crystal, symmetry, system, method, remark, ionisation energy [eV]
La3Tl3PbO11, Pca21, "(210) surface, from the bulk band edges", ML-r2SCAN, -, 6.01
Gd4CrCuO12, Pbcm, "(001) surface, from the bulk band edges", ML-r2SCAN, -, 6.54
InGa3Nb12O36, Cm, "(11-1) surface, from the bulk band edges", ML-HSE06, -, 8.49
zircon-type HoVO4, -, "(110) facet, from the bulk band edges", ML-HSE06, 4f levels left out, 9.04
Y5AgSe8, C2/m, "(40-3) facet, from the bulk band edges", ML-HSE06, -, 5.65
MgZrTa2O8, C2/c, "(100) facet, from the bulk band edges", ML-HSE06, -, 7.09
Sr3CaV8O24, R-3m, "(0001) facet, from the bulk band edges", ML-HSE06, -, 7.21
LiBiHfS4, Imma, "(121) surface, from the bulk band edges", ML-HSE06, -, 6.03
Mg2SrO3, Cmme, "(113) facet, from the bulk band edges", ML-r2SCAN, -, 4.63
Sr11InP9, Iba2, "(100) surface, from the bulk band edges", ML-HSE06, -, 3.92
ZnSi3ON4, C2/m, "(001) facet, from the bulk band edges", ML-HSE06, -, 7.44
Mg2Cd4Ag3P3S12, Pm, "(310) surface, from the bulk band edges", ML-HSE06, -, 6.35
ZnRh2O4, Imma, "(001) facet, from the bulk band edges", ML-HSE06, -, 6.13
BaSeO4·H2O, C2/c, "(110) facet, from the bulk band edges", ML-r2SCAN, -, 7.38
Sr2NbO3N, Cmcm, "(001) facet, from the bulk band edges", ML-HSE06, -, 5.17
SmAgS2, P21/c, "(001) surface, from the bulk band edges", ML-r2SCAN, 4f levels left out, 5.65
FeMoO3, C2/m, "(20-1) facet, from the bulk band edges", ML-r2SCAN+U, -, 5.17
Ti15GeO32, P-4m2, "(112) surface, from the bulk band edges", ML-HSE06, -, 8.18
Ba2AgInTe4, I-42m, "(102) facet, from the bulk band edges", ML-HSE06, -, 4.87
Er3B5O12, Pmna, "(100) facet, from the bulk band edges", ML-HSE06, 4f levels left out, 7.88
Ni2CoB2O6, P41, "(110) facet, from the bulk band edges", ML-r2SCAN+U, -, 6.03
LiHf2N3, Cmc21, "(130) surface, from the bulk band edges", ML-r2SCAN, -, 4.26
Cs2Li2TiO4, P-1, "(010) facet, from the bulk band edges", ML-r2SCAN, -, 3.42
In2O2(CN2), P63/mmc, "(0001) surface, from the bulk band edges", ML-r2SCAN, -, 6.81
HgZn2NpO6, P-1, "(010) facet, from the bulk band edges", ML-HSE06, -, 7.31
SrCa2Al2O6, R-3m, "(01-15) facet, from the bulk band edges", ML-r2SCAN, -, 4.69
Rh3SO2F3, P21/c, "(010) facet, from the bulk band edges", ML-HSE06, -, 7.14
K2ReOCl5, Pnma, "(001) facet, from the bulk band edges", ML-HSE06, -, 6.11
NaCl, Fm-3m, "(311) facet, from the bulk band edges", ML-r2SCAN, -, 7.06
Cs2HgSnTe4, I-42m, "(100) facet, from the bulk band edges", ML-r2SCAN+rVV10, -, 5.32
In2GeTe, I-42d, "(001) facet, from the bulk band edges", ML-r2SCAN+rVV10, -, 4.57
SnNb2O6, Pnma, "(210) surface, from the bulk band edges", ML-HSE06, -, 6.68